ML-r²SCAN+rVV10 shifted to the HSE06 gap predicts that AgLaIn2Br6 in P1 has a Abbe number of 16.
ML-r²SCAN shifted to the HSE06 gap predicts that monoclinic Sr3MgGe2S8 in No. 12 has a Abbe number of 18.
ML-r²SCAN shifted to the HSE06 gap predicts that monoclinic potassium indium oxide (K3InO3) in No. 12 has a Abbe number of 20.
ML-r²SCAN+rVV10 shifted to the HSE06 gap gives orthorhombic ordered Ba0.8Sr0.2S in No. 71 a Abbe number of 15.
ML-r²SCAN shifted to the HSE06 gap predicts that tetragonal K6Li10Pu4CrO18 in No. 99 has a Abbe number of 19.
ML-r²SCAN+rVV10 shifted to the HSE06 gap predicts that orthorhombic rubidium lithium calcium bromide (Rb2LiCaBr5) in No. 36 has a Abbe number of 38.
ML-r²SCAN+rVV10 shifted to the HSE06 gap gives monoclinic K3HSe in No. 8 a Abbe number of 14.
ML-r²SCAN+U shifted to the HSE06 gap gives orthorhombic magnesium nickel titanium oxide (MgNiTiO4) in No. 62 a Abbe number of 25.
ML-r²SCAN+rVV10 shifted to the HSE06 gap gives rhombohedral Cs2CeYTeSe3 in No. 160 a Abbe number of 18.
ML-r²SCAN+rVV10 shifted to the HSE06 gap gives Zn3H8BaClO7P in P21 a Abbe number of 56.
ML-r²SCAN shifted to the HSE06 gap + SOC predicts that monoclinic holmium gallium zirconium oxide (HoGaZrO5) in No. 15 has a Abbe number of 40.
ML-r²SCAN shifted to the HSE06 gap gives monoclinic barium calcium copper hydride (BaCaCuH7) in No. 14 a Abbe number of 10.
ML-r²SCAN+rVV10 shifted to the HSE06 gap predicts that IrBrI2 in P-3c1 has a Abbe number of 8.
ML-r²SCAN shifted to the HSE06 gap predicts that gamma-BaP2O6 has a Abbe number of 80.
ML-r²SCAN+U shifted to the HSE06 gap gives monoclinic BiFe2AsP2O10 in No. 11 a Abbe number of 29.
ML-r²SCAN shifted to the HSE06 gap gives tetragonal lithium aluminum scandium oxide (Li2AlScO4) in No. 82 a Abbe number of 47.
ML-r²SCAN shifted to the HSE06 gap + SOC predicts that rhombohedral ordered RbBr0.5Cl0.5 in No. 166 has a Abbe number of 42.
ML-r²SCAN shifted to the HSE06 gap + SOC gives hexagonal SbF3 in No. 194 a Abbe number of 33.
ML-r²SCAN shifted to the HSE06 gap predicts that LiLa(TeO4)2 in P-3m1 has a Abbe number of 34.
ML-r²SCAN shifted to the HSE06 gap predicts that orthorhombic yttrium bismuth fluoride (YBi3F12) in No. 62 has a Abbe number of 47.
ML-r²SCAN+rVV10 shifted to the HSE06 gap gives monoclinic C2H4Ba2F2O6S2 in No. 14 a Abbe number of 76.
ML-r²SCAN+rVV10 shifted to the HSE06 gap predicts that H2Se in Pbcm has a Abbe number of 24.
ML-r²SCAN+rVV10 shifted to the HSE06 gap gives C10H13ClO2 in P-1 a Abbe number of 32.
ML-r²SCAN shifted to the HSE06 gap gives Nd2Si2O7 in P41212 a Abbe number of 57.